Output of a DFT surrogate for possibly hypothetical materials (not first-principles results):

crystal, space group, system, theory, remark, result
a-MgO-PbO (molar ratio 69:31), -, -, ML-r²SCAN+rVV10, a learned potential made the glass, E_form -2.32 eV per atom
In0.3125Al0.6875As0.6875Sb0.3125/In0.625Ga0.375As on GaSb(001), -, -, ML-HSE06 + spin-orbit coupling, this method failed a lab check, valence band lineup (In0.3125Al0.6875As0.6875Sb0.3125 measured from In0.625Ga0.375As) -0.06 eV
monoclinic SrYAlS4, P21/m, -, ML-r2SCAN, -, electron effective mass 0.63 mₑ
YScS3, Pnma, -, "ML-r²SCAN+rVV10, without spin-orbit coupling, over all directions", -, electron effective mass 1.20 mₑ
orthorhombic BaCu5Si3, Cmcm, (001) facet, an ML model of the study of adsorption in HSE06+D4 (starting from r²SCAN's structures), -, S adsorption energy (HSE06+D4) -2.17 eV
monoclinic Ce3ThTi2O12, C2, 300 K, ML-r2SCAN, -, isotope-pure lattice thermal conductivity (LTC) 2.77 W m-1 K-1
a-Al0.93Ga0.07O0.6N0.6, -, -, ML-r²SCAN+rVV10, a learned potential made the glass, Young's modulus E 197 GPa
"Pnma LaCrO3(001) on P4/nmm LaOBr(001), fit 2", -, -, ML-r²SCAN+rVV10 with HSE06 band edges, -, valence band lineup (LaCrO3 measured from LaOBr) 1.39 eV
"interface between Sc3RuC4 and Si(001), with interfacial Ag", -, -, ML-r2SCAN, -, interface energy 0.46 J m-2
Sc9Al3Co7Pt3, Fd-3m, (211) surface, ML-r2SCAN, -, CO adsorption energy (r2SCAN) -3.09 eV
interface between Hf5Ga3 and N-terminated diamond(001), -, -, ML-r²SCAN with HSE06 band edges, this method failed a lab check, Ec − EF at the interface 3.49 eV
a-Si0.91Al0.09O1.47N0.32, -, -, ML-r2SCAN, a learned potential made the glass, E_form -2.52 eV per atom